Output of a DFT surrogate for known or invented materials (not calculations):

[ML-r2SCAN with HSE06 band edges] VPd₃/InP (100) stack (remark: this method failed a lab check): φBn = 0.4 eV
[ML-r2SCAN] Ce₂PbSi₂S₈ (Cc, no. 9), (131̄)-oriented surface: valence band maximum below the vacuum level = 4.9 eV
[ML-r2SCAN+D3] a-Sb₀.₁₅Te₀.₄₅Se₀.₄ (remark: a learned potential made the glass): estimated Eg excluding tail states = 1.0 eV
[ML-HSE06] SnSiP₂O₈ (C2/m, no. 12), Ti atom occupying an O lattice site (remark: further charges may be stable): acceptor ionization energy (0/−) = 3.4 eV